{"compound": "Ag2MgGe2Cl8", "space_group": "Pnn2", "method": "ML-r2SCAN+rVV10, without spin-orbit coupling, averaged at 300 K, over all directions", "direction-averaged hole mass [m_0]": 1.64}
{"compound": "(110)-oriented MgGeSb surface", "space_group": "F-43m", "method": "ML-RPBE", "RPBE-calculated oxygen adsorption energy ΔE_O* [eV]": -0.46}
{"compound": "Rb2AuAsS4", "space_group": "Fddd", "method": "ML-r2SCAN+rVV10", "effective hole mass [m_0]": 1.49}
{"compound": "RbPr(SeO4)2", "space_group": "P-1", "system": "C at the O position (CO)", "method": "ML-r2SCAN with HSE06 band edges", "remark": "further charges may be stable; 4f levels left out", "(0/−1) defect level above the top of the valence band [eV]": 4.20}
{"compound": "bilayer Mg2Al2Te5", "method": "ML-r2SCAN+rVV10", "remark": "this method failed a lab check", "separation energy per unit area [J/m2]": 0.227}
{"compound": "ordered In0.75Al0.25N", "space_group": "Cm", "system": "interstitial H (H_i)", "method": "ML-HSE", "remark": "further charges may be stable", "(+1/0) defect level above the top of the valence band [eV]": 1.39}
{"compound": "GaSb(001) with a Ti2Pd overlayer", "method": "ML-r²SCAN", "interfacial energy per unit area (γ_int) [J/m2]": 0.39}
{"compound": "β-Ga2O3(001) with a HfC overlayer", "method": "ML-r2SCAN with HSE06 band edges", "remark": "this method failed a lab check", "n-SBH [eV]": -0.13}